# Learned estimates of DFT results for real and hypothetical materials (not calculations)

Compound & Symmetry & Theory & Mean plasma frequency [eV] \\
\hline
In$_{2}$HfGa & P6$_{3}$/mmc & ML-r2SCAN, from the Fermi surface & 4.87 \\